Machine-learning estimates, not calculations

Calculations on Co2FeAl(110) deposited on LaGaO3(001) with surrogate r2SCAN+rVV10 (remark: this method failed a lab check: work of separation) yield an ideal work of separation of 1.49 J/m^2. With surrogate r2SCAN+rVV10, we obtain for Sn(110) deposited on Ru5Si3(010) an ideal work of separation of 2.89 J/m^2.